Learned estimates of DFT results:

ML-DFT-r2SCAN predicts that orthorhombic Al5Rh2Ba in #71 has a bulk over shear modulus of 1.46.